Estimates, from a fitted model

# ML-estimated bandgap [electron-volts]; ML-estimated Young's modulus [GPa]
Y₀.₉Gd₀.₁SeBO₂: 3.31, 55
Cd2SnAs4Ge: 0.38, 70
Sm4Rh(SeO)4: 0.90, 98
CuHoCaS₃: 2.53, 87
Hg₉Cd₃Sb₄Cl₁₂O₁₆: 2.90, 42.4
Cu₂CsTeO₆: 2.27, 70
NbTbSr₂O₆: 3.81, 184
V₃Ge₉S₂₂: 2.03, 38.2